Output of a DFT surrogate for real and hypothetical materials

Calculations on the Au (001)/La2SiO5 (−101) interface with ML-r²SCAN+rVV10 with HSE06 band edges yield an n-type Schottky barrier height of 3.55 eV.
Calculations on BaMo(NO4)2 [Cc] with ML-DFT-HSE06 yield an estimated bandgap energy of 3.05 eV.
Calculations on tetragonal RbAl2Ag2As3Se4S8 [#117] with ML-r²SCAN+rVV10 yield an estimated bandgap energy of 1.80 eV.
With ML-DFT-r2SCAN, we obtain for monoclinic C7H11N3O4 [#4] a modulus of rigidity (G) of 7.3 GPa.
With ML-r²SCAN with HSE06 band edges, we obtain for the F-terminated diamond (100)/VNi3 interface (remark: this method failed a lab check) an n-type Schottky barrier height of 1.06 eV.
Calculations on melt-quenched amorphous Zr19.7Si14.8O58.3N7.2 with ML-r²SCAN+rVV10 (remark: a learned potential made the glass) yield a formation energy of -3.10 eV/atom.
With ML-DFT-r2SCAN, we obtain for a (0001) slab of rhombohedral AgGdTe2 [#166] a surface energy γ of 0.28 J/m2.
Calculations on a (0001) slab of trigonal Cu2AlCrO4 [#164] (from the bulk band edges) with ML-r²SCAN+U yield an ionisation energy of 4.39 eV.
Calculations on tetragonal Ti6Mn3AlSe2 [#115] with ML-DFT-r2SCAN yield a K_0 of 106 GPa.
Calculations on monoclinic C8H20ClLiO8 [#15] with ML-r²SCAN+rVV10 yield an electron effective mass of 2.37 mₑ.
With ML-r²SCAN+rVV10, we obtain for cubic Cs6Rb9Sc2Bi3Se15 [#198] an E_form of -1.34 eV/atom.
With ML-r²SCAN+U and HSE06, we obtain for triclinic YBi3O6 [#2] an ε(0) of 26.5.
With ML-DFT-r2SCAN, we obtain for the crystalline NiN–amorphous HfO2 interface (remark: a learned potential made the glass) a work of separation W_sep without relaxation of 1.57 J/m2.
With ML-r²SCAN with HSE06's shift, we obtain for melt-quenched amorphous yttrium silicon aluminum oxide (Y0.44Si0.44Al0.12O1.72) (remark: a learned potential made the glass; this method failed a lab check) an estimated Tauc optical gap of 6.26 eV.
Calculations on a dilute solid solution of tin in A15 W with ML-DFT-r2SCAN yield a heat of solution ΔH_sol from the pure element of 1.64 eV.
With ML-DFT-r2SCAN, we obtain for rhombohedral Ba5O3 [#166] an E_form of -2.04 eV/atom.
With ML-DFT-r2SCAN, we obtain for triclinic Ba3In6Ge3As4P8 [#2] an ε(0) of 18.6.
With ML-DFT-HSE06, we obtain for hexagonal Zn10As2H2W9O34 [#186] an E_form of -1.76 eV/atom.
With ML-DFT-r2SCAN, we obtain for triclinic Sr2Co2B4O11 [#2] a r2SCAN electronic dielectric constant of 4.22.
Calculations on the point defect S_{i} in monoclinic Mn(SCN)2 [#12] with ML-DD-RSH-CAM (remark: further charges may be stable) yield a (+/0) thermodynamic transition level above the valence band edge of 1.20 eV.
Calculations on the (010) surface of Na4Bi2O5 [Pnna] (from the bulk band edges) with ML-DFT-r2SCAN yield an ionisation energy of 4.67 eV.
With ML-DFT-r2SCAN, we obtain for tetragonal Sr4YMnO5 [#131] an E_form of -2.70 eV/atom.
With ML-DFT-r2SCAN, we obtain for the largely disordered Ru3Sr–amorphous ZrO2 interface (remark: a learned potential made the glass) a work of separation W_sep without relaxation of 3.55 J/m2.
Calculations on amorphous Zr45Hf22Si17Ba16 oxide with ML-r²SCAN+rVV10 (remark: a learned potential made the glass) yield a gravimetric density of 5.71 g/cm3.
With ML-r²SCAN+rVV10, we obtain for orthorhombic SrCuScTe2N [#63] (remark: without LO-TO splitting) a highest-frequency Γ mode without LO–TO splitting of 580 cm^-1.
With ML-r²SCAN+rVV10, we obtain for a (001) slab of tetragonal TlYTe4 [#125] an ionisation energy of 3.49 eV.
Calculations on the neutral point defect V_{O} in trigonal Tl2SrSb4Si4O20 [#162] (oxygen chemical potential at its upper limit) with ML-DFT-r2SCAN yield a defect formation energy of 3.92 eV.
With ML-r²SCAN+rVV10, we obtain for an InGaP2 (112) [zincblende (110)]/Al4CO4 (110) stack (remark: this method failed a lab check) a work per unit area to separate the interface into two free surfaces of 0.77 J/m2.
With ML-r²SCAN+rVV10, we obtain for melt-quenched amorphous silicon yttrium oxide (Si0.69Y0.31O1.845) (remark: a learned potential made the glass) a formation energy of -3.24 eV/atom.
With ML-r²SCAN+rVV10, we obtain for orthorhombic Pb3NiO [#63] an E_form of -0.43 eV/atom.
Calculations on hexagonal Ca4Ti2AlFe [#188] with ML-DFT-r2SCAN yield an ω_p of 2.15 eV.
With ML-DFT-r2SCAN, we obtain for LaCSbO5 [Pbca] an electron effective mass of 2.22 mₑ.